Learned estimates of DFT results for possibly hypothetical materials:

Within ML-r2SCAN, Co3Ta on an amorphous HfO2 substrate (remark: a learned potential made the glass) is found to have a rigid work of separation of 2.73 J/m^2.
Within ML-r2SCAN, Y3Pt on an amorphous SiO2 substrate (remark: a learned potential made the glass) is found to have a rigid work of separation of 3.08 J/m^2.
Within ML-r2SCAN, Pt3Cr on an amorphous Al2O3 substrate (remark: a learned potential made the glass) is found to have a rigid work of separation of 1.62 J/m^2.
crystalline Cr3Hf on an amorphous HfO2 substrate, with 7 interfacial O atoms per nm² was studied in ML-r2SCAN (remark: a learned potential made the glass), where its rigid work of separation equals 3.23 J/m^2.
Within ML-r2SCAN, crystalline YZrN2 on an amorphous HfO2 substrate, with 7 interfacial O atoms per nm² (remark: a learned potential made the glass) is found to have a rigid work of separation of 3.41 J/m^2.
crystalline Sc3W on an amorphous ZrO2 substrate was studied in ML-r2SCAN (remark: a learned potential made the glass), where its rigid work of separation equals 4.95 J/m^2.
HfNb on an amorphous Al2O3 substrate was studied in ML-r2SCAN (remark: a learned potential made the glass), where its rigid work of separation equals 3.61 J/m^2.
crystalline V3Pb on an amorphous SiO2 substrate was studied in ML-r2SCAN (remark: a learned potential made the glass), where its rigid work of separation equals 0.75 J/m^2.
Rh3Fe on amorphous HfO2 was studied in ML-r2SCAN (remark: a learned potential made the glass), where its rigid work of separation equals 1.76 J/m^2.
crystalline W3LaN4 on an amorphous Al2O3 substrate, with 4.5 interfacial O atoms per nm² was studied in ML-r2SCAN (remark: a learned potential made the glass), where its rigid work of separation equals 3.28 J/m^2.
crystalline Ir3Zn on amorphous HfO2 with 7 O/nm² between them was studied in ML-r2SCAN (remark: a learned potential made the glass), where its rigid work of separation equals 2.13 J/m^2.
crystalline V3Mo on an amorphous Al2O3 substrate was studied in ML-r2SCAN (remark: a learned potential made the glass), where its rigid work of separation equals 3.29 J/m^2.
crystalline Ru3Ir on an amorphous ZrO2 substrate, with 2 interfacial O atoms per nm² was studied in ML-r2SCAN (remark: a learned potential made the glass), where its rigid work of separation equals 1.79 J/m^2.
GaAu on an amorphous ZrO2 substrate was studied in ML-r2SCAN (remark: a learned potential made the glass), where its rigid work of separation equals 1.00 J/m^2.
Sb3Y on an amorphous ZrO2 substrate was studied in ML-r2SCAN (remark: a learned potential made the glass), where its rigid work of separation equals 1.49 J/m^2.
AlNi on an amorphous Al2O3 substrate, with 7 interfacial O atoms per nm² was studied in ML-r2SCAN (remark: a learned potential made the glass), where its rigid work of separation equals 3.11 J/m^2.